Machine-learning estimates, not calculations

compound; method; remark; work of separation [J m-2]
Pm-3m YZn(110) on Fm-3m PbSe(110); ML-estimated r²SCAN+rVV10; this method failed a lab check: work of separation; 1.58
film of NdMg2(111) (Fd-3m) on FeSn(10-10) (P6/mmm); ML-estimated r²SCAN+rVV10; -; 2.42
CuPd(110) on top of LiTaO3(10−10); ML-estimated r²SCAN+rVV10; this method failed a lab check: a work of adhesion's change between two substrates; 1.03
film of YNi2(111) (Fd-3m) on ThP(100) (Fm-3m); ML-estimated r²SCAN+rVV10; -; 2.27
P-3m1 SiTe2(0001) on P63/mmc Hf2S(10-12); ML-estimated r²SCAN+rVV10; -; 2.92
P63/mmc LiO(0001) on P63/mmc GaSe(0001); ML-estimated r²SCAN+rVV10; -; 0.32
film of ScNbO4(110) (P2/c) on ZrO2(100) (Pca21); ML-estimated r²SCAN+rVV10; -; 1.88
Cmcm Pd3Te2(010) on P63/mmc TaS2(0001); ML-estimated r²SCAN+rVV10; -; 0.91
Fm-3m TaC(100) on P63mc CdS(11-20); ML-estimated r²SCAN+rVV10; this method failed a lab check: work of separation; 0.93
film of TiH2(112) (I4/mmm) on HfB2(10-11) (P6/mmm); ML-estimated r²SCAN+rVV10; -; 3.41
film of Nb2B3(010) (Cmcm) on LaMg(110) (Pm-3m); ML-estimated r²SCAN+rVV10; -; 3.09
P4/mmm FePd(101) on Fm-3m LaMg3(110); ML-estimated r²SCAN+rVV10; -; 2.94
Fm-3m YP(100) on R-3m SrCN2(01-12); ML-estimated r²SCAN+rVV10; this method failed a lab check: work of separation; 0.98
film of SnO2(101) (P42/mnm) on MoS2(0001) (P63/mmc); ML-estimated r²SCAN+rVV10; -; 0.42
film of PtSi(101) (Pnma) on PdCoO2(01-12) (R-3m); ML-estimated r²SCAN+rVV10; -; 2.01
film of Mg(10-11) (P63/mmc) on FePt(101) (P4/mmm); ML-estimated r²SCAN+rVV10; -; 2.82
Al3Sc(111) on top of Li-terminated LiAlO2(101); ML-estimated r²SCAN+rVV10; this method failed a lab check: a work of adhesion's change between two substrates; 0.88
film of TiAl(001) (P4/mmm) on V3B2(201) (P4/mbm); ML-estimated r²SCAN+rVV10; -; 5.08
film of Ti2GaC(0001) (P63/mmc) on Ho(10-11) (P63/mmc); ML-estimated r²SCAN+rVV10; -; 3.19
film of ZrMo2(110) (Fd-3m) on Ru(10-11) (P63/mmc); ML-estimated r²SCAN+rVV10; -; 5.42
film of Ni3Si(111) (Pm-3m) on Zr2InN(0001) (P63/mmc); ML-estimated r²SCAN+rVV10; -; 4.76
film of SnO(001) (P4/nmm) on Ba2CaWO6(001) (I4/m); ML-estimated r²SCAN+rVV10; -; 0.38
film of ZrSi2(010) (Cmcm) on Tc(0001) (P63/mmc); ML-estimated r²SCAN+rVV10; -; 4.88
film of TiSi2(001) (Fddd) on CdS(111)A (F-43m); ML-estimated r²SCAN+rVV10; this method failed a lab check: work of separation; 1.33